* Mo3BaS3 [No. 176], S interstitial migration, path: the easiest: ML-r2SCAN on a learned potential's paths diffusion barrier 0.80 eV
* LaSi2 [Pnma], La migration by the vacancy mechanism, path: the easiest: ML-r2SCAN on a learned potential's paths diffusion barrier 1.79 eV
* MoP2 [P42/mnm], P migration by the vacancy mechanism, path: the easiest: ML-r2SCAN+U on a learned potential's paths diffusion barrier 0.90 eV
* V4CP3 [P63/mmc], V migration by the vacancy mechanism, path: the easiest: ML-r2SCAN on a learned potential's paths diffusion barrier 3.10 eV